Surrogate-model predictions

Crystal; Case; Theory; Binding energy (positive if they attract) (N_O(0) + v_Hf(-1) → N_O–v_Hf(-1)) [eV]
polar orthorhombic HfO2; N on the O sublattice in the first coordination shell of a single Hf vacancy; ML-predicted HSE06; 3.55